Estimates, from a fitted model

Each compound, then its ML-estimated atomic volume [Å³]
EuGa6Cr7 15.53
BH5Ge5NO2Cl 14.78
Ir12V12Sr7 18.93
Cu2MgRhI6 31.4
La0.5Nd0.5Pd5 17.58
Fe2DyGeC 13.88
Ga5Mg2 19.03
Ba15PbI6 46.9
NaLiFePClO4 13.01
OsNa4Si8Se6O10 (P-1, #2) 18.97
NaLiB2P2H10 10.71
La0.9Ca0.1Ag3 22.0
Li3H3AuN3 10.68
GaMnCaF7 13.10
CoClO 15.69
C28H16F6SbS4 11.74